Estimated by a model fitted to DFT

Within ML-predicted r2SCAN+rVV10, a film of HoTl(111) on RuTe<sub>2</sub>(111) (remark: this method failed a lab check: work of separation) is found to have a work per unit area to separate the interface into two free surfaces of 2.62 J m⁻².
Cmcm CaAg(001) on R-3c InF3(01-12) was studied in ML-predicted r2SCAN+rVV10 (remark: this method failed a lab check: work of separation), where its work per unit area to separate the interface into two free surfaces equals 2.63 J m⁻².
Y(0001)/M′-fergusonite-structured YTaO<sub>4</sub>(−111) was studied in ML-predicted r2SCAN+rVV10 (remark: this method failed a lab check: a work of adhesion's change between two substrates), where its reversible work per unit area to separate the interface into two free surfaces equals 1.87 J m⁻².
Within ML-predicted r2SCAN+rVV10, a film of VB<sub>2</sub>(10-12) on ScAl<sub>3</sub>(100) is found to have a work per unit area to separate the interface into two free surfaces of 4.08 J m⁻².
Within ML-predicted r2SCAN+rVV10, a film of Pt<sub>2</sub>Si(112) on Sr<sub>2</sub>Nb<sub>5</sub>O<sub>9</sub>(001) is found to have a work per unit area to separate the interface into two free surfaces of 1.74 J m⁻².
a film of WP<sub>2</sub>(010) on NbSi<sub>2</sub>(0001) was studied in ML-predicted r2SCAN+rVV10, where its work per unit area to separate the interface into two free surfaces equals 2.06 J m⁻².
Within ML-predicted r2SCAN+rVV10, a film of Pt<sub>2</sub>B(0001) on CrO<sub>2</sub>(100) is found to have a work per unit area to separate the interface into two free surfaces of 1.5 J m⁻².
Within ML-predicted r2SCAN+rVV10, Ca(111) on HfN(001) (rock salt structure) (remark: this method has passed no lab check, and failed one on pairs that react) is found to have a reversible work per unit area to separate the interface into two free surfaces of 1.45 J m⁻².
a film of ScGe(111) on AuZn(110) was studied in ML-predicted r2SCAN+rVV10, where its work per unit area to separate the interface into two free surfaces equals 2.05 J m⁻².
Within ML-predicted r2SCAN+rVV10, a film of YGa<sub>2</sub>(0001) on LiO(10-10) (remark: this method failed a lab check: work of separation) is found to have a work per unit area to separate the interface into two free surfaces of 5.38 J m⁻².
a film of Pt<sub>3</sub>Ge<sub>2</sub>(101) on Bi<sub>2</sub>O<sub>2</sub>S(021) was studied in ML-predicted r2SCAN+rVV10 (remark: this method failed a lab check: work of separation), where its work per unit area to separate the interface into two free surfaces equals 0.94 J m⁻².
Within ML-predicted r2SCAN+rVV10, Cmce Ga(001) on P63/mmc Sr(0001) is found to have a work per unit area to separate the interface into two free surfaces of 2.15 J m⁻².
Within ML-predicted r2SCAN+rVV10, a film of Co<sub>2</sub>MnGa(110) on HoHg(100) is found to have a work per unit area to separate the interface into two free surfaces of 3.15 J m⁻².
Within ML-predicted r2SCAN+rVV10, a film of Sr<sub>2</sub>GeSe<sub>4</sub>(100) on CaTiO<sub>3</sub>(100) is found to have a work per unit area to separate the interface into two free surfaces of 0.69 J m⁻².
Within ML-predicted r2SCAN+rVV10, Au(001)/V-ended A15-structured V<sub>3</sub>Si(111) (remark: this method has passed no lab check, and failed one on pairs that react) is found to have a reversible work per unit area to separate the interface into two free surfaces of 3.59 J m⁻².
a film of AuSn(0001) on Zr<sub>3</sub>Al<sub>3</sub>C<sub>5</sub>(0001) was studied in ML-predicted r2SCAN+rVV10, where its work per unit area to separate the interface into two free surfaces equals 2.19 J m⁻².
a film of In(110) on hexagonal YSi<sub>2</sub>(10-10) was studied in ML-predicted r2SCAN+rVV10, where its work per unit area to separate the interface into two free surfaces equals 1.21 J m⁻².
a film of Co<sub>2</sub>FeSi(110) on BaPdS<sub>2</sub>(110) was studied in ML-predicted r2SCAN+rVV10 (remark: this method failed a lab check: work of separation), where its work per unit area to separate the interface into two free surfaces equals 1.67 J m⁻².
a film of hexagonal MoS<sub>2</sub>(0001) on SnWO<sub>4</sub>(010) was studied in ML-predicted r2SCAN+rVV10, where its work per unit area to separate the interface into two free surfaces equals 0.2 J m⁻².
Fm-3m Ca(100) on Pnma PtGe(011) was studied in ML-predicted r2SCAN+rVV10, where its work per unit area to separate the interface into two free surfaces equals 2.34 J m⁻².
Within ML-predicted r2SCAN+rVV10, a film of Er(0001) on YPt<sub>2</sub>(111) is found to have a work per unit area to separate the interface into two free surfaces of 3.86 J m⁻².
P63/mmc Hf2S(0001) on P42/mnm TiO2(110) was studied in ML-predicted r2SCAN+rVV10 (remark: this method failed a lab check: work of separation), where its work per unit area to separate the interface into two free surfaces equals 3.63 J m⁻².
Within ML-predicted r2SCAN+rVV10, P6/mmm VB2(10-12) on Pm-3m CsBr(100) (remark: this method failed a lab check: work of separation) is found to have a work per unit area to separate the interface into two free surfaces of 0.84 J m⁻².
Within ML-predicted r2SCAN+rVV10, a film of MgAg(100) on Li<sub>3</sub>Sb(111) (remark: this method failed a lab check: work of separation) is found to have a work per unit area to separate the interface into two free surfaces of 1.05 J m⁻².